Surrogate-model predictions

## MgAl2O4(111) [Fd-3m]/FeP2(001) [Pnnm]
estimated r2SCAN+rVV10 results
work of separation: 2.52 J/m^2

## ZrPtGe(001) [Pnma]/MgB2(10-10) [P6/mmm]
estimated r2SCAN+rVV10 results
work of separation: 3.52 J/m^2

## I41/amd YSi2(103) on R32 Ni3S2(21-31)
estimated r2SCAN+rVV10 results
work of separation: 1.4 J/m^2

## MoGe2(001) [Pnma]/TaB2(10-11) [P6/mmm]
estimated r2SCAN+rVV10 results
work of separation: 2.66 J/m^2